Estimates, from a fitted model

For each compound: ML-estimated highest zone-center phonon frequency [cm^-1]; ML-estimated rigidity modulus [GPa]; ML-estimated formation energy [eV/atom]; ML-estimated elastic modulus [GPa]; ML-estimated linear coefficient of thermal expansion [10⁻⁶/K]
NdCrTe3, 216, 29.1, -1.0, 72, 12.9
Sr3FeSn2O6, 626, 37.0, -2.3, 94, 12.5
cubic DyMn3S4 [Pm-3n, no. 223], 308, 34.2, -1.4, 84, 14.3
K2CdCl4, 248, 8.9, -1.9, 22.6, 29.4
Ca2O3, 718, 57, -2.7, 142, 13.7
ErAsO4, 899, 62, -2.7, 160, 5.4
Lu2TiS4, 364, 38.5, -2.0, 99, 9.6
Tb2MnZnO6, 654, 72, -2.9, 187, 10.2